MgSr17 [C2/m]
functional: ML-r²SCAN
rigidity modulus: 6 GPa